ML estimates for known or invented materials (not first-principles results):

MoZn₂MgN₄ (I4̄2m, #121)
functional: ML-r2SCAN meta-GGA
electron polaron binding energy: 66 meV

P42/mnm SnO2(100) on I-4 Cu2ZnSnS4(001), fit 2
functional: ML-r2SCAN+rVV10
interface dipole barrier: 0.98 eV

CsPbPSe4 (Pna21)
functional: ML-r2SCAN+rVV10 shifted to the HSE06 gap
photon energy at which the direct absorption coefficient reaches 10 μm⁻¹: 2.99 eV

Co₁₆Ga₃Al₂Y₃ (R3m, #160)
functional: ML-r2SCAN meta-GGA
bulk modulus divided by modulus of rigidity: 2.92

Au₅Ag₂Pt₄ (P1̄, #2)
functional: ML-r2SCAN meta-GGA
SOC-corrected cohesive energy: 4.03 eV atom⁻¹

Sn₃NiBa₂ (Pmm2, #25)
functional: ML-r2SCAN meta-GGA
density of electronic states at εF: 0.524 per eV per atom

CdAg₂SiSSe₃ (Cm, #8)
functional: ML-r2SCANh
volume per atom: 24.7 Å³ per atom

CuGaOS (P21/c), interstitial P
functional: ML-r2SCAN, against HSE06's band edges
distance of the deepest charge transition level from the closer band edge: 0.57 eV